Estimates, from a fitted model

Columns: ML-estimated static dielectric constant; ML-estimated Debye characteristic temperature [K]; ML-estimated room-temperature thermal conductivity [W/(m K)]; ML-estimated elastic modulus E [GPa]
tetragonal potassium tantalum niobium oxide (KTa₀.₄₁Nb₀.₅₉O₃) (P4mm) 657 477 6.0 220
LiTe₂Co 20 235 5.7 60
Sr₂CaGe₂O₇ 10 395 1.99 90
ErNO4 (I41/amd) 7.6 375 4.19 90
calcium aluminum nitride (Ca₃Al₄N₆) 15 687 6.4 210
strontium neodymium gallium oxide (SrNdGaO₄) 19 460 2.82 180
Na2MgPtO4 9 461 5.6 160
cubic Ba₁.₉₂Ce₀.₀₁₆YCa₀.₀₈TaO₆.₀₃₂ (Fm3̄m) 38 444 3.27 210
calcium iron oxide (CaFe₄O₇) 18 522 5.6 160
La1.42Ba0.58CuO4 30 384 2.56 160
magnesium iron oxide (Mg₀.₇₉Fe₀.₂₁O) 11 783 9.7 260
Sr2GdSb3O11 15 438 1.92 170
MoGePbSe₆ 21 160 0.83 34
calcium samarium bismuth oxide (Ca₄SmBi₃O₁₀) 21 316 1.25 90
CsYbSe₂O₆ 9 235 1.83 49
Ba1.6Sr0.4YNbMo0.02O6.06 41 449 2.33 190